Approximate values: calculated results with some random noise added.

For reference, the approximate HSE three-dimensional migration energy for Mn migration by the interstitial mechanism in GaAs (F-43m, zinc-blende, charge +1, unpaired electrons: 4) is 0.44 eV.
The approximate r²SCAN+rVV10 with HSE06 band edges number for the ΔE_c (GaTe relative to ZrS3) of the 2D heterostructure GaTe/ZrS3 is about 0.74 eV.
Modelling B hopping between interstitial positions in monoclinic HfO2 (q=+3) with approximate HSE, one finds that the migration barrier E_m in the [0 0 1] direction is about 1.1 eV.
Using approximate r²SCAN+rVV10 with HSE06 band edges, we find that the electron Schottky barrier for the CuSe2(010)/Sc2S3(001) interface (remark: this method failed a lab check: a barrier's change between two metals on one substrate) is about 0.43 eV.
Note that the approximate HSE metastable acceptor level (0/-) above E_v for a V(Sr) center in tetragonal SrTiO3 (I4/mcm) (remark: sensitive to the host's soft mode; the perfect host can distort, which the reference lacks; the host may rearrange around v_Sr(0)) is about 1.02 eV.
Here the E_seg (from bulk Si) for the Si/Si0.75Ge0.25(001) heterostructure with As replacing an interfacial Ge or Si atom (0.83×10¹⁴ cm⁻²) (remark: the alloy is an ordered stand-in) is given by approximate r²SCAN as 0.0 eV.
Applied to an Al0.0625In0.9375As/Ga0.6875Al0.3125Sb heterostructure on a (001) GaSb substrate, approximate HSE06 with spin–orbit coupling gives the ΔE_v (In0.9375Al0.0625As relative to Al0.3125Ga0.6875Sb) as -0.56 eV.
Within approximate r²SCAN+rVV10 with HSE06 band edges, the ΔE_v (GaSe relative to PtSTe) for the 2D heterostructure PtSTe/GaSe (remark: this method failed a lab check: barrier for holes) comes to -1.02 eV.
The approximate r²SCAN+rVV10 with HSE06 band edges functional places the electron Schottky barrier for the Al(100)/TiPtGe(100) interface (remark: this method failed a lab check: a barrier's change between two metals on one substrate) at about 1.03 eV.
Approximate HSE | the C(N)–Al(Ga) complex in wurtzite GaN | acceptor level (0/-) above E_v | 0.74 eV
The binding energy of the complex for Al(Zn)• + Ga(Zn)• ⇌ (Al(Zn)–Ga(Zn))•• (energy released on pairing) that approximate HSE assigns to the Ga(Zn)–Al(Zn) complex in InGaZnO4 (P2/m, alloy in an ordered configuration) is about -0.46 eV.
